These calculated values have been blurred a little, so none is exact

We ran approximate HSE06 on an extra Li atom between lattice sites and the C-on-Si substitution on neighbouring sites in α-quartz SiO2 (remark: C_Si–Li_i can rearrange into a lower defect; the host may rearrange around Li_i(-1)) and found that its pair binding energy at total charge -1 is 1.8 eV.

We ran approximate HSE06 on a nearest-neighbor pair of B on the N site and B replacing a N atom in hexagonal BN and found that its binding energy with the Fermi level at mid-gap is 3.33 eV.

We ran approximate HSE06 on a complex of Mg substituting for Si and a C interstitial in 4H-SiC (remark: Mg_Si–C_i can rearrange into a lower defect) and found that its E_B (neutral) is 3.45 eV.

We ran approximate HSE06 on Lu on Hf's site next to Sr on Hf's site in m-HfO2 (remark: the host may rearrange around Lu_Hf–Sr_Hf(0); the host may rearrange around Lu_Hf–Sr_Hf(-1)) and found that its transition level above valence band (0/-1) is 1.01 eV.

When the Si monovacancy immediately neighbouring B on the Si sublattice in diamond cubic Si (Fd-3m) is calculated with approximate HSE06, the +1/0 charge-state transition energy above the VBM is 0.57 eV.

When a complex of Ge occupying one Si site and the Mg-on-Si substitution at nearest-neighbour separation in β-Si3N4 is calculated with approximate HSE06 (remark: Ge_Si–Mg_Si(-2) is lower with its parts further apart), the stabilization energy of the pair in Ge_Si(0) + Mg_Si(-2) → Ge_Si–Mg_Si(-2) is 0.24 eV.

We ran approximate HSE06 on the C_N-O_N pair in wurtzite AlN and found that its depth of the 0/-2 level below the CBM is 0.13 eV.

When the -2 state of substitutional Mg on the Ca sublattice diffusing with a Ca vacancy in fluorite CaF2 is calculated with approximate r2SCAN, the hopping barrier for long-range diffusion (in all three dimensions) is 2.01 eV.

When O vacancy in hexagonal GeO2 is calculated with approximate HSE06 (remark: at or just beyond a band edge in HSE06), the energy of the 0/-1 transition below the conduction band bottom is -0.78 eV.

We ran approximate HSE06 on the nearest-neighbour configuration of the H interstitial and Ca occupying one Al site in corundum (Al2O3) and found that its transition level above valence band (+2/+1) is 0.34 eV.

We ran approximate HSE06 on a nearest-neighbor pair of Y replacing a Zr atom and a Ta atom occupying a Hf site in HfZrO4 (Pc) (an ordered alloy) (remark: some electrons of Ta_Hf–Y_Zr(-4) may be the host's own; some electrons of Ta_Hf–Y_Zr(-5) may be the host's own; Ta_Hf–Y_Zr(-5) may not be converged) and found that its transition level for -4/-5 relative to the VBM is 6.01 eV.

When a Cl atom occupying an O site paired with Ta in place of one Zr atom in monoclinic ZrO2 (P21/c) is calculated with approximate HSE06, the +1/0 charge-state transition energy above the VBM is 4.69 eV.